ML estimates for possibly hypothetical materials (not first-principles results)

ML-r²SCAN run on nickel monosulfide (P6_3/mmc), (10-11) surface plane finished: ionization energy = 5.43 eV
ML-r2SCAN+rVV10 run on CaSn2Te3 (Immm), (001) surface plane finished: ionization energy = 4.49 eV